Machine-learning estimates, not calculations

{"formula": "RbF(100)/UO₃(110) stack", "xc": "ML-predicted r²SCAN+rVV10", "ideal work of separation (W_sep) [J/m^2]": 0.65}
{"formula": "Mg(0001) on YB2(10−11) (aluminium diboride structure)", "xc": "ML-predicted r²SCAN+rVV10", "remark": "this method has passed no lab check, and failed one on pairs that react", "separation work [J/m^2]": 1.64}
{"formula": "Co₂FeAl(100)/Hf₅Si₃(101̄0) stack", "xc": "ML-predicted r²SCAN+rVV10", "ideal work of separation (W_sep) [J/m^2]": 4.41}
{"formula": "NaInS₂(101̄4)/Si(110) stack", "xc": "ML-predicted r²SCAN+rVV10", "ideal work of separation (W_sep) [J/m^2]": 1.07}
{"formula": "Ni₂B(101)/NbP(103) stack", "xc": "ML-predicted r²SCAN+rVV10", "ideal work of separation (W_sep) [J/m^2]": 3.27}
{"formula": "CrB₄(100)/Sr₂ZnN₂(001) stack", "xc": "ML-predicted r²SCAN+rVV10", "remark": "this method failed a lab check: work of separation", "ideal work of separation (W_sep) [J/m^2]": 2.59}
{"formula": "Ni₃Sn₄(201̄)/LuIr₂(100) stack", "xc": "ML-predicted r²SCAN+rVV10", "ideal work of separation (W_sep) [J/m^2]": 3.15}
{"formula": "Dy(101̄0)/Mo₃Ge(100) stack", "xc": "ML-predicted r²SCAN+rVV10", "ideal work of separation (W_sep) [J/m^2]": 3.43}
{"formula": "ZrSi₂(001)/Ti₂N(110) stack", "xc": "ML-predicted r²SCAN+rVV10", "ideal work of separation (W_sep) [J/m^2]": 3.9}
{"formula": "TaS₂(0001)/YCu₅(0001) stack", "xc": "ML-predicted r²SCAN+rVV10", "ideal work of separation (W_sep) [J/m^2]": 2.22}
{"formula": "ThIr₅(112̄1)/Nb₂B₃(010) stack", "xc": "ML-predicted r²SCAN+rVV10", "ideal work of separation (W_sep) [J/m^2]": 4.98}
{"formula": "Be(0001) on RuB2(210) (ruthenium diboride structure)", "xc": "ML-predicted r²SCAN+rVV10", "remark": "this method has passed no lab check, and failed one on pairs that react", "separation work [J/m^2]": 3.45}
{"formula": "Cmcm CaSO4(010) on Fm-3m TbN(100)", "xc": "ML-predicted r²SCAN+rVV10", "ideal work of separation (W_sep) [J/m^2]": 0.72}
{"formula": "ZrW₂(110)/Cu₆Sn₅(001) stack", "xc": "ML-predicted r²SCAN+rVV10", "ideal work of separation (W_sep) [J/m^2]": 3.83}
{"formula": "P-6m2 ZrTe(11-20) on P63/mmc Mg(10-11)", "xc": "ML-predicted r²SCAN+rVV10", "ideal work of separation (W_sep) [J/m^2]": 1.23}
{"formula": "Mg₂Si(110)/KBr(110) stack", "xc": "ML-predicted r²SCAN+rVV10", "ideal work of separation (W_sep) [J/m^2]": 0.57}
{"formula": "KTbS₂(101̄4)/LiH(100) stack", "xc": "ML-predicted r²SCAN+rVV10", "ideal work of separation (W_sep) [J/m^2]": 0.39}
{"formula": "YSi(111)/Al(100) stack", "xc": "ML-predicted r²SCAN+rVV10", "ideal work of separation (W_sep) [J/m^2]": 1.93}
{"formula": "Mo₂N(001)/CdZnTe₂(112) [zincblende (110)] stack", "xc": "ML-predicted r²SCAN+rVV10", "remark": "this method failed a lab check: work of separation", "ideal work of separation (W_sep) [J/m^2]": 1.48}
{"formula": "P63/mmc Hf(10-11) on P4/mmm TiAlN2(110) [rock salt (100)]", "xc": "ML-predicted r²SCAN+rVV10", "ideal work of separation (W_sep) [J/m^2]": 3.4}
{"formula": "PdCoO₂(011̄2)/CoGa(110) stack", "xc": "ML-predicted r²SCAN+rVV10", "ideal work of separation (W_sep) [J/m^2]": 2.29}
{"formula": "Ti₅Al₂C₃(0001)/HfW₂(110) stack", "xc": "ML-predicted r²SCAN+rVV10", "ideal work of separation (W_sep) [J/m^2]": 4.37}
{"formula": "Fe₃C(010)/PtSi(101) stack", "xc": "ML-predicted r²SCAN+rVV10", "ideal work of separation (W_sep) [J/m^2]": 3.98}
{"formula": "Mo(110)/TmIn₃(110) stack", "xc": "ML-predicted r²SCAN+rVV10", "ideal work of separation (W_sep) [J/m^2]": 3.1}
{"formula": "P63/mmc Nb2AlC(0001) on Immm Nb3B4(001)", "xc": "ML-predicted r²SCAN+rVV10", "ideal work of separation (W_sep) [J/m^2]": 4.55}
{"formula": "Ag(111)/YSe(100) stack", "xc": "ML-predicted r²SCAN+rVV10", "ideal work of separation (W_sep) [J/m^2]": 1.23}
{"formula": "YRh₂(110)/Zn₃Mo₂O₉(001) stack", "xc": "ML-predicted r²SCAN+rVV10", "remark": "this method failed a lab check: work of separation", "ideal work of separation (W_sep) [J/m^2]": 2.26}
{"formula": "PtTe(0001)/CaI₂(0001) stack", "xc": "ML-predicted r²SCAN+rVV10", "remark": "this method failed a lab check: work of separation", "ideal work of separation (W_sep) [J/m^2]": 0.22}
{"formula": "Cu(110)/Ba₂TiSi₂O₈(110) stack", "xc": "ML-predicted r²SCAN+rVV10", "remark": "this method failed a lab check: work of separation", "ideal work of separation (W_sep) [J/m^2]": 1.26}
{"formula": "WSi₂(101)/BaMoO₃(100) stack", "xc": "ML-predicted r²SCAN+rVV10", "ideal work of separation (W_sep) [J/m^2]": 2.16}
{"formula": "HgIn(112̄0)/SiC₂N₄(100) stack", "xc": "ML-predicted r²SCAN+rVV10", "remark": "this method failed a lab check: work of separation", "ideal work of separation (W_sep) [J/m^2]": 1.15}
{"formula": "Sr(001) on GaN(10−10) (wurtzite structure)", "xc": "ML-predicted r²SCAN+rVV10", "remark": "this method failed its lab check", "separation work [J/m^2]": 1.58}